Crystal	Method	Remark	Density [g/cm³]
a-(HfO$_{2}$)$_{0.791}$(BaO)$_{0.139}$(La$_{2}$O$_{3}$)$_{0.07}$	ML-r2SCAN+rVV10	a learned potential made the glass	8.27
a-Si$_{0.82}$Al$_{0.18}$O$_{0.33}$N$_{1.05}$	ML-r2SCAN+rVV10	a learned potential made the glass	2.97
a-Mg$_{12}$Ge$_{37}$Se$_{12}$S$_{39}$ (at.%)	ML-r2SCAN+rVV10	a learned potential made the glass	3.62
a-In$_{15}$As$_{18}$Te$_{34}$Se$_{33}$ (at.%)	ML-r2SCAN+rVV10	a learned potential made the glass	5.32
amorphous Te64Si20Zr16 oxide	ML-r2SCAN+rVV10	a learned potential made the glass	4.88
a-Ge$_{15}$As$_{9}$Te$_{76}$ (at.%)	ML-r2SCAN+rVV10	a learned potential made the glass	5.44
a-Se$_{50}$Ge$_{40}$In$_{10}$	ML-r2SCAN+rVV10	a learned potential made the glass	4.97
amorphous S91Ge5Zn4 oxide	ML-r2SCAN+rVV10	a learned potential made the glass	2.96
Co$_{61}$Hf$_{28}$Fe$_{11}$ amorphous alloy (at.%)	ML-DFT (r2SCAN)	a learned potential made the glass	11.19
a-(GeO$_{2}$)$_{0.522}$(Ta$_{2}$O$_{5}$)$_{0.248}$(PbO)$_{0.204}$(La$_{2}$O$_{3}$)$_{0.025}$	ML-r2SCAN+rVV10	a learned potential made the glass	6.31
Fe$_{82}$Zr$_{18}$ amorphous alloy (at.%)	ML-DFT (r2SCAN)	a learned potential made the glass	7.47
a-Sb$_{39}$Te$_{7}$Se$_{51}$S$_{3}$ (at.%)	ML-r2SCAN+rVV10	a learned potential made the glass	5.23
Ca$_{52}$Ti$_{48}$ amorphous alloy (at.%)	ML-DFT (r2SCAN)	a learned potential made the glass	2.39
a-La$_{0.33}$Al$_{0.31}$Hf$_{0.29}$Zr$_{0.07}$O$_{0.82}$N$_{0.57}$	ML-r2SCAN+rVV10	a learned potential made the glass	6.46
a-(ZrO$_{2}$)$_{0.817}$(Bi$_{2}$O$_{3}$)$_{0.183}$	ML-r2SCAN+rVV10	a learned potential made the glass	6.55
amorphous Ta50Si31P19 oxide	ML-r2SCAN+rVV10	a learned potential made the glass	4.90
W$_{74}$Mg$_{5}$B$_{21}$ amorphous alloy (at.%)	ML-DFT (r2SCAN)	a learned potential made the glass	16.17
a-AlO$_{0.95}$N$_{0.37}$	ML-r2SCAN+rVV10	a learned potential made the glass	3.11
amorphous Hf58La29Ta13 oxide	ML-r2SCAN+rVV10	a learned potential made the glass	8.28
Cu$_{50}$Nb$_{29}$Si$_{21}$ amorphous alloy (at.%)	ML-DFT (r2SCAN)	a learned potential made the glass	7.75
amorphous Si69B23P8	ML-DFT (r2SCAN)	a learned potential made the glass	3.88
amorphous S77P23 oxide	ML-r2SCAN+rVV10	a learned potential made the glass	2.84
a-W$_{43}$Ti$_{31}$N$_{26}$ (at.%)	ML-DFT (r2SCAN)	a learned potential made the glass	11.92
a-Te$_{6}$Se$_{94}$ (at.%)	ML-r2SCAN+rVV10	a learned potential made the glass	4.30